Output of a DFT surrogate (not first-principles results):

## amorphous Al0.63Si0.21Hf0.16O1.444N0.16
ML-r²SCAN+rVV10 results
remark: a learned potential made the glass
avg. bond length: 1.850 Å

## amorphous (ZnO)0.77(HfO2)0.14(SrO)0.09
ML-r²SCAN+rVV10 results
remark: a learned potential made the glass
avg. bond length: 2.075 Å

## amorphous Si59La24Zn17 oxide
ML-r²SCAN+rVV10 results
remark: a learned potential made the glass
avg. bond length: 1.997 Å

## amorphous Y66B20Sr14 oxide
ML-r²SCAN+rVV10 results
remark: a learned potential made the glass
avg. bond length: 2.245 Å

## amorphous (SiO2)0.66(MgO)0.19(HfO2)0.15
ML-r²SCAN+rVV10 results
remark: a learned potential made the glass
avg. bond length: 1.799 Å

## amorphous As35Ge25Te32Se8
ML-r²SCAN+rVV10 results
remark: a learned potential made the glass
avg. bond length: 2.555 Å

## amorphous Al28As19Te24Se29
ML-r²SCAN+rVV10 results
remark: a learned potential made the glass
avg. bond length: 2.458 Å

## amorphous Co78Nb22
ML-r2SCAN results
remark: a learned potential made the glass
avg. bond length: 2.607 Å

## amorphous (ZrO2)0.731(La2O3)0.143(HfO2)0.126
ML-r²SCAN+rVV10 results
remark: a learned potential made the glass
avg. bond length: 2.230 Å

## amorphous (La2O3)0.346(ZrO2)0.529(Al2O3)0.125
ML-r²SCAN+rVV10 results
remark: a learned potential made the glass
avg. bond length: 2.283 Å

## amorphous Co44Si14B42
ML-r2SCAN results
remark: a learned potential made the glass
avg. bond length: 2.268 Å

## amorphous C39Zr61
ML-r2SCAN results
remark: a learned potential made the glass
avg. bond length: 2.776 Å